These calculated values have been blurred a little, so none is exact.

What does approximate HSE06 give for the binding energy (positive if they attract) (Fermi level at the conduction band's bottom) of a F atom occupying an O lattice site adjacent to an Al atom occupying a Sc lattice site in cubic Sc$_2$O$_3$? about 0.1 eV.
The approximate HSE06 data give the binding energy (positive if they attract) (C_O(+4) + F_O(+1) → C_O–F_O(+5)) for a F atom occupying an O lattice site adjacent to a C atom occupying an O lattice site in beta-Ga$_2$O$_3$ (C2/m, #12) (remark: C_O–F_O(+5) may not be converged) as -0.86 eV.
The approximate r2SCAN number for the binding energy (positive if they attract) (Al_Si(0) + Al_Si(0) → Al_Si–Al_Si(0)) of an Al atom occupying a Si lattice site adjacent to an Al atom occupying a Si lattice site in Si$_2$N$_2$O (Cmc2$_1$, #36) is 0.1 eV.
Density functional theory with approximate PBE0 puts the binding energy (positive if they attract) (Ti_Hf(0) + H_i(+1) → Ti_Hf–H_i(+1)) for interstitial H adjacent to a Ti atom occupying a Hf lattice site in hafnon (HfSiO$_4$) at about 0.4 eV.
For reference, the approximate PBE0 binding energy (positive if they attract) (v_O(0) + H_i(+1) → v_O–H_i(+1)) for interstitial H adjacent to an O vacancy in rhombohedral perovskite LaAlO$_3$ (remark: the atom fills the vacancy) is about 3.89 eV.
For interstitial H adjacent to interstitial H in rutile SnO$_2$, the approximate HSE06 binding energy (positive if they attract) (Fermi level at the valence band's top) is about -0.10 eV.
